Within ML-DFT (r2SCAN), a dilute solid solution of sulfur in aluminum is found to have a heat of solution from its element of 0.82 eV.

non-crystalline Se31Te25Sb25Ga19 was studied in ML-r2SCAN+D3 (remark: a learned potential made the glass), where its estimated gap without tail states equals 1.32 eV.

Within ML-r2SCAN+rVV10, Ni(111) on B-ended ReB2(0001) (rhenium diboride structure) (remark: this method failed a lab check) is found to have a work of separation of 3.79 J/m².

Within ML-DFT (r2SCAN), non-crystalline Si0.65Y0.26Ti0.09O0.93N0.62 (remark: a learned potential made the glass) is found to have a formation energy of -2.37 eV/atom.

RbAs4O6At [#191] was studied in ML-r2SCAN+rVV10, where its mean electron mass equals 0.44 electron masses.

Within ML-DFT (r2SCAN), a neutral tungsten vacancy in AlWRu2 [#123] (W-rich) is found to have a defect formation energy of 1.48 eV.

Within ML-DFT (r2SCAN), the LiSi8P3(0 0 1) surface [#11] is found to have an adsorption energy of H by r2SCAN of 0.25 eV.

Within ML-HSE06+SOC, the Al0.1875Ga0.8125As0.5625Sb0.4375/Al0.9375Ga0.0625As0.8125P0.1875 interface grown on InP(001) (remark: this method failed a lab check) is found to have an electron barrier from the first layer into the second of -0.09 eV.